Estimates, from a fitted model

Columns: ML-estimated shear modulus [GPa]; ML-estimated Debye temperature [K]; ML-estimated nanoindentation hardness [HV]
Ga0.9Si0.1 23, 252, 254
Mg0.6Pd0.4B2 110, 706, 1838
Nb2NO 140, 470, 1332
Cd2Si 33, 273, 311
Ba4Te3PdO15 34, 317, 536
Cu0.07Ag0.93 33, 232, 152
Rh3Pb 64, 256, 274
Cs2PrZn2SF7 23, 260, 251
O6Co12Ce (#166) 68, 416, 818
LuRu3N 120, 390, 903
Ba7Si4NiO8 31, 282, 554
Cu3Si 61, 394, 785
EuZnCoSb2Pd2 31, 208, 417
K2CrMoI2O12 15, 247, 196
NaGa6 21, 256, 325
K6Ba10Sr2Ir3O21 31, 277, 484
Ti3Si0.9Ge0.1C2 140, 777, 349
Bi0.99Ca0.01CrO3 79, 398, 781
Zn1.1B1.2Fe0.6Ge0.1O4 70, 605, 1012
NiH4SeO6 24, 408, 227
TiLa 18, 193, 118
Li6Pt2O7 49, 422, 574
Ce3Si0.3Ge0.7C2 40, 264, 562
ZnTiRh2Sb2 49, 281, 545